Estimates for ideal, clean interfaces

Compound & Functional & Remark & Interface separation energy [J m-2] \\
\hline
tetragonal SrHBr (001) with a cubic NbC (100) overlayer & estimated r2SCAN+rVV10 & this method failed a lab check: work of separation & 0.4 \\
cubic LaZn (110) with an orthorhombic Ni$_{2}$Si (100) overlayer & estimated r2SCAN+rVV10 & - & 3.4 \\
rhombohedral RbSmO$_{2}$ (10$\bar{1}$4) with a rhombohedral RbSmSe$_{2}$ (10$\bar{1}$4) overlayer & estimated r2SCAN+rVV10 & - & 0.6 \\
tetragonal TaP (101) with a tetragonal SrGa$_{4}$ (112) overlayer & estimated r2SCAN+rVV10 & - & 2 \\
cubic BaF$_{2}$ (110) with a rhombohedral SrCN$_{2}$ (01$\bar{1}$2) overlayer & estimated r2SCAN+rVV10 & - & 0.6 \\
rhombohedral GaGeTe (0001) with a cubic ScNi$_{2}$ (100) overlayer & estimated r2SCAN+rVV10 & this method failed a lab check: work of separation & 1.6 \\
Pmmn Ag3Sn(001) on P-6m2 WC(10-10) & estimated r2SCAN+rVV10 & - & 1.9 \\
cubic TbMg (111) with a monoclinic Ta$_{2}$Te$_{3}$ (20$\bar{1}$) overlayer & estimated r2SCAN+rVV10 & - & 1.7 \\